ML-HSE06 gives CrBr [Cmcm, no. 63] a predicted lowest direct bandgap of 2.06 eV.
ML-r2SCAN predicts that C18H13AuFP [P-1, no. 2] has a longitudinal wave speed cL of 2.87 km s⁻¹.
ML-r2SCAN+U shifted to the HSE06 gap predicts that BaSr3Ca2Pu3O18 [P4_2/nnm, no. 134] has a RI at 589 nm (polarization ⊥ c) of 2.37.
ML-r2SCAN+rVV10 predicts that a-Se0.44Te0.39Ge0.17 (remark: a learned potential made the glass) has a mean coordination number of 2.4.
ML-r2SCAN gives Hf2ScZn [P4/mmm, no. 123] a CIE 1976 lightness of 78.7.
ML-r2SCAN+rVV10 gives NaLaSc4Bi5 [P4/nmm] a longitudinal wave speed cL of 3.36 km s⁻¹.
ML-r2SCAN+rVV10 gives orthorhombic ScAlN2(010) [wurtzite (10-10)] on a tetragonal Cu2CdGeTe4(110) substrate a minimum distance across the interface d_min of 1.90 Å.
ML-r2SCAN+U gives Mn3GaCuIF9 [P-1, no. 2] an energy offset of the next same-spin conduction band of 2.18 eV.
ML-r2SCAN predicts that AgMg2H5 [Cmcm, no. 63] has a heat capacity per unit mass at constant volume and 298 K of 0.665 J/(g K).
ML-r2SCAN predicts that Nb3Co16 [R3, no. 146] has a ρ_calc of 9.09 g/cm3.
ML-r2SCAN+rVV10 gives LaBiZnO4 [C2/c, no. 15] a DOS effective mass m*_DOS (holes) of 4.3 m_e.
ML-r2SCAN shifted to the HSE06 gap with spin–orbit coupling gives Ba2BiTaO6 [C2/m, no. 12] a V-number of 14.4.